Estimates, from a fitted model

# ML-estimated modulus of rigidity [GPa]; ML-estimated thermal conductivity κ [W/(m K)]
Ta4NiC3 is 150, 23.3
CuPdF$_4$ is 24, 3.26
Ho2Al3Mo4F3 is 76, 9.1
YB$_{5.89}$O$_{0.01}$ is 79, 43.0
EuPb$_2$ is 19, 11.9
Eu$_{0.96}$Gd$_{0.04}$O is 57, 2.30
Fe$_2$GeC is 75, 11.1
Ce$_{0.52}$La$_{0.48}$ is 14, 9.7